CaSb2S4 (R-3m)
functional: ML-r2SCAN+rVV10
G: 22.7 GPa

AlN/In0.3125Al0.6875N on GaN(0001)
functional: ML-HSE06 + SOC
remark: this method failed a lab check
VBO (first layer − the second layer): -0.52 eV

a-Zr–Y–B (51 at.% Zr, 24 at.% Y and 25 at.% B)
functional: ML-r2SCAN
remark: a learned potential made the glass
density ρ: 5.49 g/cm^3

lanthanum(111) on an YLF(112) substrate
functional: ML-r2SCAN+rVV10 with HSE06 band edges
electron barrier height: 2.65 eV